Surrogate-model predictions

## 4H-SiC (P63mc), vacancy of C next to interstitial Ni
ML-predicted HSE results
remark: shallow levels aren't counted
(2+/+) thermodynamic transition level above the valence band edge: 1.12 eV

## monoclinic HfO2 (P2_1/c), complex of Hf-site La and interstitial O
estimated HSE results
remark: shallow levels aren't counted
(+/0) thermodynamic transition level above the valence band edge: 1.22 eV